Ba2Ag2Te3 [C2/m], N-on-Te substitution (N_Te); ML-DD-RSH-CAM (remark: further charges may be stable); (0/−1) level relative to the valence band maximum: 0.43 eV
CaHfSiO5 [C2/c], Sn-on-Si substitution (Sn_Si); ML-DD-RSH-CAM (remark: further charges may be stable); (0/−1) level relative to the valence band maximum: 6.61 eV
MgCO3 [R-3c], Cl-on-O substitution (Cl_O); ML-r2SCAN with HSE06 band edges (remark: further charges may be stable); (0/−1) level relative to the valence band maximum: 5.42 eV
Sr3Al2P4 [C2/c], Ga-on-Al substitution (Ga_Al); ML-HSE06 (remark: further charges may be stable); (0/−1) level relative to the valence band maximum: 2.08 eV
C4H5ClN2O4 [P21/c], V on N's site; ML-HSE06 (remark: further charges may be stable); (0/−1) level relative to the valence band maximum: 3.63 eV
Ca3In2Si3O12 garnet, Mg-on-In substitution (Mg_In); ML-r2SCAN with HSE06 band edges (remark: further charges may be stable); (0/−1) level relative to the valence band maximum: 1.45 eV
SrMoO4 [I41/a], interstitial H (H_i); ML-DD-RSH-CAM (remark: further charges may be stable); (0/−1) level relative to the valence band maximum: 6.06 eV
SiP [Cmc21], Se-on-P substitution (Se_P); ML-DD-RSH-CAM (remark: further charges may be stable); (0/−1) level relative to the valence band maximum: 1.70 eV
La6CrSn2S14 [P1], La vacancy; ML-r2SCAN+rVV10 with HSE06 band edges (remark: further charges may be stable); (0/−1) level relative to the valence band maximum: 0.51 eV
Ag2CdGeTeSe3 [Cm], N on Te's site; ML-DD-RSH-CAM (remark: further charges may be stable); (0/−1) level relative to the valence band maximum: 0.07 eV
W7MoSe16 [P-6m2], N-on-Se substitution (N_Se); ML-r2SCAN+rVV10 with HSE06 band edges (remark: further charges may be stable); (0/−1) level relative to the valence band maximum: 0.30 eV
MgHgS2 [R3m], Sb-on-S substitution (Sb_S); ML-r2SCAN+rVV10 with HSE06 band edges (remark: further charges may be stable); (0/−1) level relative to the valence band maximum: 1.13 eV